Estimated by a model fitted to DFT

formula; space group; system; method; result
wurtzite GaN; P63mc; Na interstitial beside Cl on the N site; ML-HSE06; binding energy associated with Cl_N(+2) + Na_i(+1) → Cl_N–Na_i(+3) -0.86 eV
wurtzite AlN; P63mc; nearest-neighbour configuration of C occupying one N site and the Cd_Al substitutional defect; ML-estimated HSE06; binding energy of the complex formed via C_N(0) + Cd_Al(-1) → C_N–Cd_Al(-1) 0.64 eV
alpha-quartz SiO2; -; extra Cu atom between lattice sites directly beside N at a site normally held by O; estimated HSE06; binding energy of the +2 complex 0.68 eV
ferroelectric orthorhombic HfO2; -; nearest-neighbour configuration of the Fe-on-Hf substitution and substitutional Mg on the Hf site; estimated HSE06; E_B (neutral) 0.8 eV
α-Al2O3; -; nearest-neighbor pair of a vacancy on the aluminum site and the aluminum vacancy; ML-estimated HSE06; binding energy (positive if they attract) (v_Al(-2) + v_Al(-1) → v_Al–v_Al(-3)) 0.58 eV
ZrSiO4; I41/amd; titanium in place of one zirconium atom beside fluorine in place of one oxygen atom; ML-predicted HSE06; energy gain upon F_O(+1) + Ti_Zr(-1) → F_O–Ti_Zr(0) 0.73 eV
HfZrO4; Pc; Al replacing a Hf atom paired with a Sc_Zr substitution, an ordered alloy; estimated HSE06; binding energy (positive if they attract) (Al_Hf(0) + Sc_Zr(0) → Al_Hf–Sc_Zr(0)) 1.12 eV
4H-SiC; -; As_C-O_i pair; ML-predicted HSE06; binding energy for E_F pinned at the conduction band's bottom 0.93 eV
2H-MoS2; -; Ca on Mo's site next to Zr on Mo's site; ML-predicted HSE06; defect-pair binding energy for Ca_Mo(-1) + Zr_Mo(-2) → Ca_Mo–Zr_Mo(-3) -0.43 eV
bulk 2H-WS2; -; Si at a site normally held by W as a nearest neighbour of Cu at a site normally held by W; ML-HSE06; binding energy (positive if they attract) (Cu_W(-1) + Si_W(-2) → Cu_W–Si_W(-3)) -0.22 eV
CuAu-I ordered InGaAs2; P-4m2, #115; K interstitial defect paired with a vanadium interstitial defect, chemically ordered alloy; ML-HSE06 hybrid DFT; binding energy (positive if they attract) (between neutral defects) -0.02 eV
diamond cubic Si; -; substitutional S dopant neighboring a substitutional vanadium dopant; surrogate HSE; E_bind (> 0 is attractive) for S_Si⁺ + vanadium_Si⁰ ⇌ (S_Si–vanadium_Si)⁺ 1.61 eV